Learned estimates of DFT results for known or invented materials.

(103)-oriented YRh2Ge2 surface (I4/mmm, no. 139) by ML-DFT-r2SCAN → adsorption energy of O by r2SCAN -0.87 eV
(10-14)-oriented molybdenum trioxide surface (R-3c, no. 167) by an ML model of the study of adsorption in HSE06 (starting from r2SCAN's structures) → adsorption energy of CO by HSE06 -0.34 eV
TiNbCAs (P63mc), (11-20) surface by an ML model of the study of adsorption in HSE06 (starting from r2SCAN's structures) → adsorption energy of OH by HSE06 -1.81 eV
(010)-oriented Cs2Sc2HfS6 surface (C2/m, no. 12) by ML-RPBE → adsorption energy of H by RPBE 1.08 eV
(110)-oriented Tl3GeTe4 surface (Pm-3m, no. 221) by ML-DFT-r2SCAN → adsorption energy of H by r2SCAN 0.10 eV
In2CrIr5B2 (P4/mbm), (100) surface by ML-DFT-r2SCAN → adsorption energy of CO by r2SCAN -2.17 eV
Sc2ZnN (Cmcm), (111) surface by an ML model of the study of adsorption in HSE06 (starting from r2SCAN's structures) → adsorption energy of OH by HSE06 -2.08 eV
(10-11)-oriented Fe16O15 surface (R-3m, no. 166) by ML-RPBE → adsorption energy of OH by RPBE -0.75 eV
(100)-oriented MnTiO4 surface (Cccm, no. 66) by an ML model of the study of adsorption in HSE06+D4 (starting from r2SCAN's structures) → adsorption energy of H by HSE06+D4 -2.13 eV
(114)-oriented cadmium orthosilicate surface (I-42d, no. 122) by an ML model of the study of adsorption in HSE06 (starting from r2SCAN's structures) → adsorption energy of OH by HSE06 1.74 eV
V3Ni4 (Cmme), (001) surface by ML-RPBE → adsorption energy of H by RPBE -0.53 eV
(5-1-43)-oriented CsHf2TaS6 surface (R3, no. 146) by ML-RPBE → adsorption energy of H2O by RPBE -0.75 eV